# Output of a DFT surrogate for possibly hypothetical materials (not first-principles results)

With ML-DFT (r2SCAN), we obtain for Co2SnO3 in Cmc21, #36 a heat of formation of -1.16 eV per atom. With ML-r2SCAN+rVV10, we obtain for amorphous Si21Ti12.3O66.7 (remark: a learned potential made the glass) a Young modulus of 66 GPa. Calculations on rubidium carbodiimide in C2/m, #12 with ML-DFT (r2SCAN) yield a heat of formation of -0.53 eV per atom. Calculations on Ti2N/GaN (000-1) with ML-r2SCAN with HSE06 band edges (remark: this method failed a lab check) yield an electron injection barrier of 0.76 eV. With ML-hybrid DFT (HSE06), we obtain for a P-on-Sr antisite defect (P_Sr) in Sr3Ge4P6 in P21/m, #11 (remark: further charges may be stable) a (0/+1) defect level above the top of the valence band of 0.58 eV. Calculations on a neutral vacancy on the N sublattice (V_N) in Sr2AlN in Cmcm, #63 (N-rich growth conditions) with ML-DFT (r2SCAN) yield an E_f of 1.74 eV. Calculations on Pmc21 ScAlN2(010) [wurtzite (10-10)] on I4/mmm CaO2(001) with ML-r2SCAN+rVV10 with HSE06 band edges yield a VBM of ScAlN2 relative to CaO2 of 1.48 eV. Calculations on the hexagonal Co (0001)/La2Sn2O7 (100) interface with ML-r2SCAN+rVV10 with HSE06 band edges (remark: this method failed a lab check) yield an electron injection barrier of 1.37 eV.